Properties predicted by machine learning (not simulated directly)

At the ML-r2SCAN meta-GGA level, SbIr in contact with amorphous Al2O3 (remark: a learned potential made the glass; this method failed a lab check) shows an effective work function (EWF) of 4.7 eV. According to ML-r2SCAN meta-GGA, Fr2TlGdF6 (space group No. 225) has a rigidity modulus of 12 GPa. According to ML-r²SCAN+rVV10, Zr2PdW(1 1 1) surface (space group No. 225) has a work function of 3.7 eV. At the ML-DFT (PBEsol) level, the (010) surface of Hf4NiB6 (space group Cmmm) shows a work function of 4.6 eV. According to ML-r²SCAN with HSE06 band edges, PtBi2 on CdZnTe2(110) (remark: this method failed a lab check) has an n-type barrier height of 0.8 eV. At the ML-r2SCAN meta-GGA level, ZrFeRhAl(1 1 0) surface (space group No. 216) shows a surface energy σ of 2.3 J/m^2. According to ML-r2SCAN meta-GGA, Hf3C2Ge(0001) surface (space group No. 164) has a work function of 5.0 eV. According to ML-r²SCAN with HSE06 band edges, an oxygen interstitial in Am2Mo3O12 (space group No. 6) (optimal growth conditions for forming the defect) (remark: further charges may be stable) has a defect formation enthalpy with the Fermi energy at midgap of 1.8 eV. At the ML-r2SCAN meta-GGA level, ZnGa2O4 (zinc gallium oxide) (space group No. 74) (temperature: 300 K) shows a lattice contribution to thermal conductivity in the isotopically pure limit of 20 W/mK. According to ML-r2SCAN meta-GGA, the (20-21) surface of Cs3AgO (space group P63/mmc) has a surface energy σ of 0.1 J/m^2. According to ML-r²SCAN+rVV10 with HSE06 band edges, YPO4(100) (zircon structure) with a Ru(0001) overlayer has an n-type barrier height of 3.7 eV. At the ML-r2SCAN meta-GGA level, a neutral Fe vacancy in BaCa2PuFeO8 (space group P21/c) (Fe-rich) shows a formation energy of 7.1 eV. According to ML-r2SCAN meta-GGA, Cr2NiC2 (space group No. 71) has a rigidity modulus of 121 GPa. At the ML-r²SCAN+rVV10 level, C14H28Cu2O20 (space group No. 2) shows an electron effective mass of 17 m0. According to ML-r²SCAN+rVV10, Cs2LaLuS4 (space group No. 164) has an electron effective mass of 0.6 m0. At the ML-r²SCAN+rVV10 with HSE06 band edges level, YAlO3(001) (orthorhombic perovskite structure) with a CuAu(101) overlayer shows an n-type barrier height of 3.8 eV.